Machine-learned estimates follow: all values approximate what the named method would give, and none is a calculation or measurement. Some random noise has been added.

In ML-HSE06, the interstitial detachment energy (cost of moving the added interstitial far from the cluster, all species neutral) associated with the vacancy-dopant cluster In4V in silicon-I with Cu at an interstitial site attached is 1.38 eV.
For In on Si's site next to interstitial Ag in diamond cubic Si (Fd-3m), the pairing energy (neutral defects, positive means attraction) at the ML-HSE06 level of theory is 1.58 eV.
Note that the ML-HSE06 binding energy (positive if they attract) (between neutral defects) for a niobium interstitial adjacent to a molybdenum interstitial in ZB indium(III) phosphide is 1.5 eV.
This section concerns an overlayer of Cu(111) on bixbyite-structured Y$_{2}$O$_{3}$(110) with Ti at an areal density of 5.1 nm^-2 at the buried interface (remark: this method failed a lab check: a work of adhesion's change between two substrates), whose impurity-modified work of separation in ML-r2SCAN+rVV10 is 2.84 J/m2.
Q: What is the ML-r²SCAN segregation energy (best interface site versus semiconductor bulk, negative values favour pile-up) for F at an interstitial site at the boundary between SiGe(110) and a film of W (remark: an idealized interface)? A: about -0.5 eV.
Evaluating the binding energy (neutral defects, positive if bound) for a ruthenium substitutional on zinc next to chromium at an interstitial site (Ru_Zn–Cr_i) in zinc-blende ZnS with ML-HSE06 gives 3.0 eV.
The value we adopt for the ML-HSE06 E_bind (energy cost of separating the pair) for neutral defects of a platinum–aluminum defect pair (Pt(Si)–Al(i)) in sinoite (Si2N2O) is 9.10 eV.
In the ML-r²SCAN description of H at an interstitial site at the alpha-FeSi$_{2}$/SiGe(100) interface (remark: an idealized interface), the dopant segregation energy is about -1.2 eV.
Q: What is the ML-HSE06 association energy for neutral defects (energy released on pairing) for Mo_Si-Hf_i in elemental silicon-I? A: 2.7 eV.
For the binding energy (positive if they attract) (between neutral defects) of a pair made of a Mg substitutional and a Mo interstitial in diamond cubic silicon (#227), ML-HSE06 yields 2.3 eV.
Here the binding energy (positive if they attract) (between neutral defects) for the Cr–S complex (Cr_{i}–S_{i}) in alpha-Al2O3 (#167) is given by ML-HSE06 as 4.10 eV.
